crystal; symmetry; system; method; remark; result
ScMo2Re2C4; P-3m1, no. 164; -; ML-r2SCAN; -; bulk modulus 313 GPa
LiAl2; P63/mmc, no. 194; -; ML-r2SCAN; -; phonon-limited resistivity at 300 K 10.2 μΩ cm
HfS2(0001)/LaScO3(100) heterostructure; -; -; ML-r2SCAN+rVV10 with HSE06 band edges; -; valence offset (film less substrate) 0.21 eV
KScSiS4; P21, no. 4; -; ML-r2SCAN+rVV10; -; mean electron effective mass 2.22 m_e
K5Nb(CN)8; I-4, no. 82; -; ML-r2SCAN; without LO-TO splitting; highest zone-center phonon frequency 2240 cm-1
ZnGa2O4; Imma, no. 74; Cl_O defect; ML-r2SCAN with HSE06 band edges; further charges may be stable; transition level above valence band (+1/0) 3.35 eV
Cu3SiMoO7; P-1; -; ML-PBEsol+U; -; electronic permittivity 5.99
a-Cu0.65N0.35; -; -; ML-r2SCAN; a learned potential made the glass; density 5.77 g/cm³
Al5SbAs4; I-4; -; ML-r2SCAN; -; electronic permittivity by r2SCAN 8.7
Ir4Si5(100)/BiOF(001); -; -; ML-r2SCAN+rVV10 with HSE06 band edges; this method failed a lab check; electron barrier 0.32 eV
Sr5Au2O8; I4/mmm; -; ML-HSE06; -; electronic permittivity 4.02
Sb2MgSiSeS3; Cm, no. 8; -; ML-HSE06; -; electronic permittivity 8.4
SmPS; Pnma, no. 62; (101) facet, from the bulk band edges; ML-r2SCAN; 4f levels left out; ionization energy 3.99 eV
Co6NiAs; Fm-3m, no. 225; -; ML-r2SCAN; -; plasma frequency 4.82 eV
MnGa; P4/mmm, no. 123; (001) facet; ML-r2SCAN; -; surface energy 1.65 J/m2
Hf2Sr3P4; C2/m; (30-1) surface; ML-r2SCAN; -; work function 2.98 eV
La3LiSnSe7; P63, no. 173; -; ML-r2SCAN and r2SCAN+rVV10; -; electronic permittivity 7.37
YRh2Si2; I4/mmm; Rh and Si on each other's sites, charge: 0; ML-r2SCAN; -; energy to exchange two nearby atoms 2.93 eV
Li6Si10S5; P-3m1, no. 164; (10-11) facet; ML-r2SCAN; -; ionization energy 4.08 eV
KGdO2; I41/amd, no. 141; (100) facet; ML-r2SCAN; -; surface energy 0.58 J/m2
Y2NiGe2; C2/m, no. 12; -; ML-r2SCAN; -; plasma frequency 2.51 eV
ScPd2Ga/diamond(111); -; -; ML-r2SCAN with HSE06 band edges; this method failed a lab check; electron barrier 4.15 eV
a-Nb0.6Ge0.4O2.3/WSe2 monolayer insulator-semiconductor interface; -; -; ML-r2SCAN with hybrid band edges; "a learned potential made the glass; this method failed a lab check"; electron barrier -0.13 eV
Mg5Sn2As6; Pbam, no. 55; Mg diffusing interstitially, ion charge: 2, path: the easiest; ML-HSE06 on a learned potential's paths; -; migration barrier 0.66 eV